{"compound": "amorphous Fe57Ca43", "method": "ML-DFT (r2SCAN)", "remark": "a learned potential made the glass", "formation energy per atom [eV per atom]": 0.16}